Crystal  Space group  Method  Result
La2Zn2SiNi7Pd3  Amm2, no. 38  ML-r2SCAN  imaginary part of the relative permittivity at 633 nm 20.7
Sr2Al6In18Pd3Rh9  P321, no. 150  ML-r2SCAN  ρ × λ (best axis) 18.2 ×10⁻¹⁶ Ω m²